Approximate values: calculated results with some random noise added.

Approximate hybrid DFT (HSE06) puts the donor level (+1/0) above E_v for a Si substitutional on Ga next to a Si substitutional on Ga in gallium(III) phosphide (GaP) at 2.50 eV.
In the approximate DFT (r2SCAN) description of migration of the Pt_{W}–V_{W} pair in tungsten (W), the diffusional activation energy is 4.64 eV.
The entry for a F substitutional on O next to a F substitutional on O in zircon-type ZrSiO4 records the approximate DFT (r2SCAN) E(d = 3.38 Å) − E(nearest pair) for q = +2 (lowest found) as about 0.07 eV.
For the free energy of grain boundary segregation of Ca dissolved in Rh at 800 K, approximate DFT (r2SCAN) yields about -1.4 eV.
